According to ML-r2SCAN+rVV10, Pb(110) (Fm$\bar{3}$m) on a SnO$_2$(100) (P4$_2$/mnm) substrate, fit 2 (remark: this method failed a lab check) has an interface separation energy of 0.85 J m⁻².

At the ML-r2SCAN+rVV10 level, SiO$_2$(100) (I$\bar{4}$2d) on a CdZnTe$_2$(100) (P$\bar{4}$m2) [zincblende (110)] substrate, fit 3 (remark: this method failed a lab check) shows an interface separation energy of 1.21 J m⁻².

At the ML-r2SCAN+rVV10 level, Fd-3m Si(111) on I41/amd Mo2N(100), fit 2 (remark: this method failed a lab check) shows an interface separation energy of 2.95 J m⁻².

At the ML-r2SCAN+rVV10 level, RuSb$_2$(110) (Pnnm) on a RbSmO$_2$(10$\bar{1}$4) (R$\bar{3}$m) substrate (remark: this method failed a lab check) shows an interface separation energy of 0.55 J m⁻².

According to ML-r2SCAN+rVV10, Nb$_3$S$_4$(10$\bar{1}$0) (P6$_3$/m) on a LaNi$_2$(111) (Fd$\bar{3}$m) substrate (remark: this method failed a lab check) has an interface separation energy of 2.26 J m⁻².

According to ML-r2SCAN+rVV10, MoB(001) (I4$_1$/amd) on a KErS$_2$(0001) (R$\bar{3}$m) substrate (remark: this method failed a lab check) has an interface separation energy of 0.33 J m⁻².

At the ML-r2SCAN+rVV10 level, NaBr(100) (Fm$\bar{3}$m) on a ZnSe$_2$(100) (Pa$\bar{3}$) substrate (remark: this method failed a lab check) shows an interface separation energy of 0.26 J m⁻².

According to ML-r2SCAN+rVV10, Co(111) (Fm$\bar{3}$m) on a C(100) (Fd$\bar{3}$m) substrate (remark: this method failed a lab check) has an interface separation energy of 4.63 J m⁻².

According to ML-r2SCAN+rVV10, Bi$_2$O$_2$Se(112) (I4/mmm) on an IrAs$_3$(110) (Im$\bar{3}$) substrate, fit 3 (remark: this method failed a lab check) has an interface separation energy of 1.13 J m⁻².

According to ML-r2SCAN+rVV10, P-31c Ti3O(10-10) on I41/amd Mg2NF(101) (remark: this method failed a lab check) has an interface separation energy of 2.02 J m⁻².

According to ML-r2SCAN+rVV10, Fe$_2$B(001) (I4/mcm) on a PbS(100) (Fm$\bar{3}$m) substrate (remark: this method failed a lab check) has an interface separation energy of 1.83 J m⁻².

According to ML-r2SCAN+rVV10, Cr$_2$AlC(0001) (P6$_3$/mmc) on a PdSe$_2$(001) (Pbca) substrate (remark: this method failed a lab check) has an interface separation energy of 2.84 J m⁻².